Formula; Symmetry; Theory; Total DOS at the Fermi energy [per eV per atom]
orthorhombic HIn₄S₃; Pmmn, orthorhombic; ML-r²SCAN+rVV10; 0.20